Estimated by a model fitted to DFT

## Ga(010) deposited on YAlO<sub>3</sub>(100)
ML-predicted r2SCAN+rVV10 results
remark: this method failed a lab check: a work of adhesion's change between two substrates
work of separation: 0.93 J/m²